Estimated by a model fitted to DFT

With ML-HSE06, we obtain for a complex of F at a Si site and Mg in place of one Si atom in 4H-SiC in P63mc (remark: shallow levels aren't counted) a ε(0/-1) − E_V of 1.45 eV.
With estimated HSE06, we obtain for a nearest-neighbor pair of a Sn atom occupying an In site and Fe at an In site in InGaZnO4 in P2/m (an ordered alloy) (remark: shallow levels aren't counted) a ε(+2/+1) − E_V of 0.03 eV.